Machine-learning estimates for real and hypothetical materials (not calculations):

ML-r²SCAN+rVV10 predicts that Sc2AgSe (space group R3m) has a R(633 nm) of 46.0 %.
ML-DFT (r2SCAN) gives MnAl3NiPd4 (space group R-3m) a R(633 nm) of 56.1 %.
ML-r²SCAN+rVV10 gives monoclinic K4Y16Mn15Cu2Se35 (space group P2/m) a R(633 nm) of 22.4 %.
ML-DFT (r2SCAN) predicts that orthorhombic VNb2Sb (space group Cmcm) has a R(633 nm) of 55.5 %.
ML-DFT (r2SCAN) predicts that triclinic V2GaAs3Ir (space group P-1) has a R(633 nm) of 49.2 %.
ML-DFT (r2SCAN) predicts that tetragonal Ba2Pd4InGe3 (space group P-4m2) has a R(633 nm) of 66.0 %.
ML-r²SCAN+rVV10 predicts that monoclinic Ga2GeBi (space group P21/m) has a R(633 nm) of 71.3 %.
ML-DFT (r2SCAN) predicts that monoclinic V2Ni3Pd2 (space group C2/m) has a R(633 nm) of 66.0 %.
ML-DFT (r2SCAN) gives orthorhombic ScMgInGa (space group Pmmm) a R(633 nm) of 64.1 %.
ML-DFT (r2SCAN) gives rhombohedral BaPdPt2Si4 (space group R-3m) a R(633 nm) of 50.4 %.
ML-DFT (r2SCAN) gives orthorhombic Nb2Ru3Cu (space group Cmmm) a R(633 nm) of 60.5 %.
ML-r²SCAN+rVV10 predicts that tetragonal Ce2As (space group I4/mmm) has a R(633 nm) of 48.8 %.